Output of a DFT surrogate (not simulated directly).

ML-HSE06 hybrid DFT gives tetragonal ZnCa4O5 (zinc calcium oxide) in I-4 a mass density of 3.18 g/cc.